Learned estimates of DFT results for real and hypothetical materials (not calculations)

Calculations on C₁₀H₇Zn₃Cl₂N₂S [C2/m] with ML-r2SCAN+SOC yield a k-linear spin-splitting coefficient of the valence band of 0.0000 eV Å.

Calculations on CsRb₂PaS₄ [P2/m] with ML-r2SCAN+SOC yield a k-linear spin-splitting coefficient of the valence band of 0.0000 eV Å.

Calculations on Rb8O3I2 [C2/m] with ML-r2SCAN+SOC yield a k-linear spin-splitting coefficient of the valence band of 0.0000 eV Å.

With ML-r2SCAN+SOC, we obtain for rubidium dimolybdate (Rb₂Mo₂O₇) [C2/m] a k-linear spin-splitting coefficient of the valence band of 0.0000 eV Å.